Values estimated by a neural network for real and hypothetical materials:

compound	symmetry	method	predicted energy gap [eV]
Co8CuSi4Ti3	Pm-3m	ML-DFT (r2SCAN)	0.00
Cd8Hg2S7SiTe3	R3c	ML-DFT (r2SCAN)	0.63
BaBeGeO4	P63	ML-DFT (r2SCAN)	4.71
CoCr2Ga2Ir2V	P-4m2	ML-DFT (r2SCAN)	0.00